# Learned estimates of DFT results for materials that may not exist

Q: What does ML-r²SCAN give for trigonal Al1 Cr1 O6 U1 (P-31c, No. 163)?
A: The predicted band gap is 1.2 eV.

Task: estimate the ML-GGA-PBEsol result for CaAg5In7 (Imm2).
Answer: predicted band gap 0.0 eV

Task: estimate the ML-r²SCAN result for triclinic Cu6 Ge5 Nb3 P3 Pr2 (P1, No. 1) (remark: 4f levels left out).
Answer: predicted band gap 0.0 eV

Q: What does ML-r²SCAN give for tetragonal O1 V2 (P4/nmm, No. 129)?
A: The predicted band gap is 0.0 eV.

Task: estimate the ML-r2SCAN+U result for BaMgVF6 (P312).
Answer: predicted band gap 2.5 eV

Task: estimate the ML-r²SCAN result for orthorhombic In1 Na3 Ta4 V12 W4 (Cmmm, No. 65).
Answer: predicted band gap 0.0 eV

Task: estimate the ML-r²SCAN result for tetragonal Al5 Mn7 Ni8 (I4/mmm, No. 139).
Answer: predicted band gap 0.0 eV

Task: estimate the ML-r²SCAN result for monoclinic Ag2 S3 Sc2 Te1 (Cm, No. 8).
Answer: predicted band gap 0.7 eV

Q: What does ML-r2SCAN+rVV10 give for orthorhombic Ca1 S1 Se4 Zn4 (Imm2, No. 44)?
A: The predicted band gap is 2.1 eV.

Task: estimate the ML-r2SCAN+U result for FeNp2BiO8 (P2).
Answer: predicted band gap 1.3 eV

Q: What does ML-r²SCAN give for BaMg4Cd2 (P42/mnm)?
A: The predicted band gap is 0.0 eV.

Task: estimate the ML-r²SCAN result for orthorhombic Ag1 Al4 Bi2 Cs1 (Cmc21, No. 36).
Answer: predicted band gap 0.0 eV